Machine-learning estimates for materials that may not exist (not simulated directly)

We ran ML-r2SCAN+rVV10 on Mn2CrTiTe6 (No. 146) and found that its E_f is -0.54 eV per atom.

When a Pd (111) contact to single-layer SnO is calculated with ML-r2SCAN+rVV10 with HSE06 band edges (remark: this method failed a lab check), the Schottky barrier Φ_n is 1.89 eV.

When Pb(111) on Sn-ended CaSnO3(010) (orthorhombic perovskite structure) is calculated with ML-r2SCAN+rVV10 (remark: this method failed a lab check), the ideal work of separation (W_sep) is 0.87 J/m^2.

When the NaRe2O6(100) surface (No. 225) is calculated with an ML model of the study of adsorption in HSE06+D4 (starting from r2SCAN's structures), the H adsorption energy (HSE06+D4) is -1.03 eV.

When KLiURh2O6 (C2) is calculated with ML-r2SCAN, the hole effective mass m_p* is 6.9 m0.

We ran ML-r2SCAN on a dilute Cr dopant in zirconium (No. 194) and found that its heat of solution ΔH_sol from the pure element is 0.77 eV.

When K2Mg6Pb3 (No. 189) is calculated with ML-r2SCAN, the bulk modulus K is 24.2 GPa.

We ran ML-r2SCAN on paired Ru-on-Co and Co-on-Ru antisites in La3Ru4Co4 (No. 71) (charge: 0) and found that its energy cost of swapping two nearby atoms is -0.11 eV.

We ran ML-r2SCAN+U on CuMnO2 (No. 194) and found that its average linear thermal expansion coefficient at 300 K is 5.5 ×10⁻⁶ K⁻¹.

We ran ML-HSE06 on a learned potential's paths on O vacancy (v_O) diffusion in magnesium zirconate (No. 148) (ion charge: -2, path: the easiest) and found that its migration barrier is 0.88 eV.

When the SrYSb2(11-26) surface (No. 166) is calculated with ML-r2SCAN, the vacuum work function is 3.89 eV.

We ran ML-HSE06 on a learned potential's paths on Gd_i migration in Gd2MoO6 (No. 19) (ion charge: 3, path: the easiest) and found that its migration barrier is 0.53 eV.

When amorphous La60Cu31Sc9 oxide is calculated with ML-r2SCAN+rVV10 (remark: a learned potential made the glass), the Young's modulus E is 81 GPa.

We ran ML-r2SCAN+rVV10 on Ra9Hg2Se9 (No. 17) (temperature: 300 K) and found that its lattice thermal conductivity without isotope scattering is 0.98 W/m·K.

We ran ML-r2SCAN+rVV10 on Rb2KGaAs2 (No. 72) and found that its rigidity modulus is 10.5 GPa.

We ran ML-HSE06 + SOC on In0.625Al0.3125Ga0.0625Sb/In0.625Al0.375Sb on GaSb(001) (remark: this method failed a lab check) and found that its valence band offset E_v(In0.625Al0.3125Ga0.0625Sb) − E_v(In0.625Al0.375Sb) is 0.03 eV.